Machine-learning estimates, not calculations

## tetragonal HfH2(101)/orthorhombic MoP2(010) stack
estimated r2SCAN+rVV10 results
work per unit area to separate the interface into two free surfaces: 2.2 J/m2

## P6/mmm La10Si8O3(10-10) on Fm-3m Ir(100)
estimated r2SCAN+rVV10 results
work per unit area to separate the interface into two free surfaces: 4.3 J/m2

## orthorhombic SrRuO3(010)/hexagonal Zr(0001) stack
estimated r2SCAN+rVV10 results
work per unit area to separate the interface into two free surfaces: 5.9 J/m2

## cubic BaO(100)/tetragonal MgH2(110) stack
estimated r2SCAN+rVV10 results
work per unit area to separate the interface into two free surfaces: 0.6 J/m2

## TaN(10-11) [P-62m]/tetragonal Pd4Se(001) stack
estimated r2SCAN+rVV10 results
work per unit area to separate the interface into two free surfaces: 3.3 J/m2

## cubic NiAl(110)/sillenite Bi12SiO20(110) stack
estimated r2SCAN+rVV10 results
remark: this method failed a lab check: work of separation
work per unit area to separate the interface into two free surfaces: 1.4 J/m2

## C40-structured NbSi2(0001) with a Ti(0001) overlayer
estimated r2SCAN+rVV10 results
remark: this method has passed no lab check, and failed one on pairs that react
reversible work per unit area to separate the interface into two free surfaces: 4.6 J/m2

## hexagonal Tm(0001)/chalcopyrite AgGaTe2(101) stack
estimated r2SCAN+rVV10 results
remark: this method failed a lab check: work of separation
work per unit area to separate the interface into two free surfaces: 2.3 J/m2